Properties predicted by machine learning for possibly hypothetical materials

ordered Hf₀.₂₅Zr₀.₇₅Sb (space group R3, rhombohedral), (31̄2̄1) face / an ML model of the study of adsorption in HSE06+D4 (starting from r²SCAN's structures) / HSE06-D4 adsorption energy of CH₃: -0.2 eV
CaLa₃C₆ (space group R3c, rhombohedral), (101̄0) face / an ML model of the study of adsorption in HSE06+D4 (starting from r²SCAN's structures) / HSE06+D4 adsorption energy of nitrogen: -1.4 eV
Ag₂CdGeTe₄ (space group I4̄2m, tetragonal), (001) face / an ML model of the study of adsorption in HSE06 (starting from r²SCAN's structures) / H adsorption energy (HSE06): 1.2 eV
Zr₇WN₈ (space group Fm3̄m, cubic), (100) face / ML-DFT (r2SCAN) / r²SCAN adsorption energy of H: -1.0 eV
Ho₅CuBi₃ (space group P6₃/mcm, hexagonal), (101̄0) face / an ML model of the study of adsorption in HSE06 (starting from r²SCAN's structures) / E_ads of OH (HSE06): -2.4 eV
ThZrGe (space group P4/nmm, tetragonal), (001) face / ML-RPBE / DFT (RPBE) adsorption energy for C*: 2.0 eV
Ta2Si3As (space group P3112), (11-21) surface / ML-DFT (r2SCAN) / r²SCAN adsorption energy of CO: -1.7 eV
Ta₃Fe (space group Fm3̄m, cubic), (110) face / ML-DFT (r2SCAN) / r²SCAN adsorption energy of CO: -2.8 eV
GdCrB₄ (space group Pbam, orthorhombic), (211) face / ML-RPBE / *OOH adsorption energy ΔE from RPBE: 1.8 eV
Ta3CoCu8 (space group R3m), (11-26) surface / an ML model of the study of adsorption in HSE06+D4 (starting from r²SCAN's structures) / HSE06+D4 adsorption energy of nitrogen: -2.0 eV
Hf3Br (space group R-3c), (11-23) surface / an ML model of the study of adsorption in HSE06 (starting from r²SCAN's structures) / H adsorption energy (HSE06): -1.1 eV
ZrAgSi (space group Fdd2, orthorhombic), (010) face / an ML model of the study of adsorption in HSE06 (starting from r²SCAN's structures) / N adsorption energy (HSE06): -1.6 eV
W3Mo3Al2 (space group R32), (01-11) surface / ML-RPBE / DFT (RPBE) adsorption energy for C*: 1.1 eV
NiCuAu₂ (space group P4/mmm, tetragonal), (102) face / an ML model of the study of adsorption in HSE06 (starting from r²SCAN+rVV10's structures) / S adsorption energy (HSE06): -1.3 eV
Ca₂Ga₇Ge (space group P4̄m2, tetragonal), (110) face / an ML model of the study of adsorption in HSE06+D4 (starting from r²SCAN's structures) / HSE06-D4 adsorption energy of CO: -0.6 eV
MgGeN₂ (space group I4̄2d, tetragonal), (110) face / an ML model of the study of adsorption in HSE06 (starting from r²SCAN's structures) / S adsorption energy (HSE06): -0.4 eV
MgHfSb₂ (space group R3̄m, rhombohedral), (101̄4) face / ML-DFT (r2SCAN) / r²SCAN adsorption energy of Cl: -1.4 eV
Ba₁₃Sr₄ZrNi₂SnPt₂ (space group P2₁/m, monoclinic), (100) face / ML-DFT (r2SCAN) / r²SCAN adsorption energy of S: -3.3 eV
ThRhGe (space group Pnma, orthorhombic), (101) face / ML-DFT (r2SCAN) / r²SCAN adsorption energy of F: -2.6 eV
Nb₂MoNi (space group Fm3̄m, cubic), (110) face / ML-RPBE / *OH adsorption energy ΔE from RPBE: -1.4 eV
CaZnGe (space group Pnma, orthorhombic), (001) face / an ML model of the study of adsorption in HSE06+D4 (starting from r²SCAN's structures) / HSE06+D4 adsorption energy of oxygen: -1.3 eV
PbY2ZrO6 (space group C2), (13-1) surface / an ML model of the study of adsorption in HSE06 (starting from r²SCAN's structures) / H adsorption energy (HSE06): 0.2 eV
Mg₄Ta₆Mo₆InGeC₉ (space group P1, triclinic), (001) face / an ML model of the study of adsorption in HSE06 (starting from r²SCAN's structures) / C adsorption energy (HSE06): 3.6 eV
ZrCr₆Sn (space group P4/mmm, tetragonal), (111) face / ML-RPBE / DFT (RPBE) adsorption energy for S*: -2.9 eV
FeCo₃Ge (space group R3̄m, rhombohedral), (101̄4) face / ML-RPBE / DFT (RPBE) adsorption energy for H*: -0.5 eV
Ni₂W(CN)₈ (space group I4/mcm, tetragonal), (001) face / an ML model of the study of adsorption in HSE06 (starting from r²SCAN's structures) / S adsorption energy (HSE06): 0.2 eV
GaSnSe2 (space group P3m1), (11-20) surface / ML-RPBE / DFT (RPBE) adsorption energy for N*: 1.3 eV
Ti₄Al₃Se₅ (space group Amm2, orthorhombic), (001) face / ML-RPBE / DFT (RPBE) adsorption energy for H*: 0.2 eV
Sc₂WAl₃ (space group P6₃/mmc, hexagonal), (101̄2) face / ML-RPBE / DFT (RPBE) adsorption energy for H*: -0.7 eV
BaZn₂O₃ (space group Immm, orthorhombic), (130) face / an ML model of the study of adsorption in HSE06+D4 (starting from r²SCAN's structures) / HSE06+D4 adsorption energy of oxygen: 2.8 eV
Ta₄CO (space group P3̄m1, trigonal), (0001) face / ML-DFT (r2SCAN) / r²SCAN adsorption energy of H₂O: -0.9 eV
Ba₆Ga₃Cu₅Ag₃ (space group Pc, monoclinic), (010) face / ML-DFT (r2SCAN) / r²SCAN adsorption energy of S: -2.9 eV